Output of a DFT surrogate for possibly hypothetical materials:

## β-Al₀.₇₅In₀.₅Ga₀.₇₅O₃/β-Al₀.₂₅In₀.₅Ga₁.₂₅O₃ interface (substrate: β-Al₁.₂₅In₀.₅Ga₀.₂₅O₃(−201))
an ML model of a dielectric-dependent hybrid + spin-orbit coupling results
remark: this method failed a lab check
ΔEv (β-Al₀.₇₅In₀.₅Ga₀.₇₅O₃ relative to β-Al₀.₂₅In₀.₅Ga₁.₂₅O₃): -0.10 eV

## La₀.₅Bi₀.₅ScO₃/Y₀.₅Bi₀.₅ScO₃ interface (substrate: La₀.₅Bi₀.₅Ga₀.₂₅Sc₀.₇₅O₃(001))
an ML model of a dielectric-dependent hybrid + spin-orbit coupling results
remark: this method failed a lab check
ΔEv (La₀.₅Bi₀.₅ScO₃ relative to Y₀.₅Bi₀.₅ScO₃): -0.11 eV